Estimates, from a fitted model

For each compound: ML-estimated band gap [electron volts]; ML-estimated formation enthalpy [eV per atom]
CsCe2CuS4 1.80 -1.9
Cs2CdGe 0.85 -0.22
CdSe0.9S0.1 1.74 -0.73
NdHo3S6 2.31 -2.4
MgZrO3 (magnesium zirconium trioxide) 5.97 -3.5
BaLi4(ScO3)2 5.34 -3.0
ZnH12C4N5F3 6.06 -0.57
Al2Ba3O9W 3.66 -3.2
CsCa2N15 4.51 0.03
CaNiO2 2.73 -2.2
Bi2O0.0098Se0.9702S0.74Te1.22 0.32 -0.26
RbDy(CO3)2 5.81 -2.4
Cs4CdWCl10 2.02 -1.8
BaAl4O7 6.24 -3.5
Cs4BiAs3Se2.8Te4.2 0.60 -0.64
Ce2Na4V4H2O17 2.59 -2.6